Estimates for ideal, clean interfaces

{"formula": "CsF(100)/BiInO₃(110) stack", "xc": "ML-predicted r2SCAN+rVV10", "work of separation [J/m²]": 0.5}
{"formula": "Ti₃O(101̄0)/hexagonal GaN(101̄0) stack", "xc": "ML-predicted r2SCAN+rVV10", "remark": "this method failed a lab check: work of separation", "work of separation [J/m²]": 3.2}
{"formula": "TmTl(110)/Sb(0001) stack", "xc": "ML-predicted r2SCAN+rVV10", "work of separation [J/m²]": 1.2}
{"formula": "Cu(111)/PrN(100) stack", "xc": "ML-predicted r2SCAN+rVV10", "remark": "this method failed a lab check: work of separation", "work of separation [J/m²]": 1.5}